Output of a DFT surrogate (not calculations).

ML-r2SCAN + SOC gives Si11H9FN2O5 [P-1] a r2SCAN gap with the coupling of 2.99 eV. ML-r2SCAN + SOC predicts that orthorhombic La₃O₅Rb [P2₁2₁2₁] has a r2SCAN gap with the coupling of 3.90 eV. ML-r2SCAN + SOC predicts that monoclinic C₇H₁₁Cl₄S₂Sb [C2/c] has a r2SCAN gap with the coupling of 2.62 eV. ML-r2SCAN + SOC predicts that orthorhombic AgCl₄CsZn [Imma] has a r2SCAN gap with the coupling of 3.33 eV. ML-r2SCAN + SOC gives orthorhombic KO₉P₃Zn [P2₁2₁2₁] a r2SCAN gap with the coupling of 5.74 eV. ML-r2SCAN + SOC gives YWN3 [C2/c] a r2SCAN gap with the coupling of 2.64 eV. ML-r2SCAN + SOC gives monoclinic FrLaO₈W₂ [Pm] a r2SCAN gap with the coupling of 3.56 eV. ML-r2SCAN + SOC predicts that cubic H₆KRb₂Rh [Fm3̄m] has a r2SCAN gap with the coupling of 3.22 eV. ML-r2SCAN + SOC predicts that monoclinic FI₅K₆ [C2/m] has a r2SCAN gap with the coupling of 4.28 eV. ML-r2SCAN + SOC gives monoclinic FInNaO₄P [C2/c] a r2SCAN gap with the coupling of 4.25 eV. ML-r2SCAN + SOC gives monoclinic P₂Te₇ [P2₁/c] a r2SCAN gap with the coupling of 0.59 eV. ML-r2SCAN + SOC predicts that Ba7Au4Se13 [C2/c] has a r2SCAN gap with the coupling of 1.05 eV. ML-r2SCAN + SOC predicts that FrTl5Br6 [C2/m] has a r2SCAN gap with the coupling of 2.74 eV. ML-r2SCAN + SOC gives monoclinic Bi₂HgO₄ [P2₁/c] a r2SCAN gap with the coupling of 2.29 eV. ML-r2SCAN + SOC gives SrMgMo2O8 [I-4m2] a r2SCAN gap with the coupling of 4.18 eV. ML-r2SCAN + SOC gives monoclinic CaCl₅RbZn [C2/c] a r2SCAN gap with the coupling of 5.36 eV. ML-r2SCAN + SOC gives monoclinic Ca₃F₈Na₂ [C2/m] a r2SCAN gap with the coupling of 7.42 eV. ML-r2SCAN + SOC predicts that orthorhombic BaLaLiO₃ [Cmcm] has a r2SCAN gap with the coupling of 3.32 eV. ML-r2SCAN + SOC gives C4H4O4Br2 [C2/c] a r2SCAN gap with the coupling of 3.88 eV. ML-r2SCAN + SOC predicts that CsAl5S8 [C2/m] has a r2SCAN gap with the coupling of 2.72 eV. ML-r2SCAN + SOC predicts that monoclinic Bi₃S₅Tl [P2₁/c] has a r2SCAN gap with the coupling of 0.83 eV. ML-r2SCAN + SOC gives rhombohedral F₇KMg₂Na₂ [R32] a r2SCAN gap with the coupling of 7.50 eV. ML-r2SCAN + SOC gives tetragonal Ag₂Br₄Mg [I4̄2m] a r2SCAN gap with the coupling of 2.57 eV. ML-r2SCAN + SOC gives tetragonal Al₂CdO₂₈Sc₁₆ [I4₁/amd] a r2SCAN gap with the coupling of 4.05 eV.